{"formula": "tetragonal CsFe₂LiS₄", "sg": "I4̄", "xc": "ML-r2SCAN", "density [g/cm^3]": 3.2}
{"formula": "H₃₈N₆₂ glass (density 2.521 g/cm³)", "xc": "ML-r2SCAN+rVV10", "remark": "a learned potential made the glass; the potential biases the coordination", "average CN": 4}